Values estimated by a neural network (not simulated directly)

Calculations on monoclinic CuPd2F6 [P21/c, No. 14] with ML-HSE06 yield an estimated band gap of 3.28 eV.
With ML-HSE06, we obtain for monoclinic Ca2At3Cl [C2/m, No. 12] an estimated band gap of 4.01 eV.
With ML-HSE06, we obtain for Be4PTe2I [I-42m] an estimated band gap of 2.51 eV.
Calculations on tetragonal FrBe4Sb3 [P4/mmm, No. 123] with ML-HSE06 yield an estimated band gap of 0.69 eV.
With ML-HSE06, we obtain for cubic Sr2GaRuO6 [Pm-3m, No. 221] an estimated band gap of 2.15 eV.
Calculations on Hf3GeNbO6(AsO4)3 [Cm] with ML-HSE06 yield an estimated band gap of 5.01 eV.
Calculations on monoclinic WO(P2O7) [C2/m, No. 12] with ML-HSE06 yield an estimated band gap of 3.40 eV.
Calculations on monoclinic FrRb3Al6H24Au18 [Cc, No. 9] with ML-HSE06 yield an estimated band gap of 1.51 eV.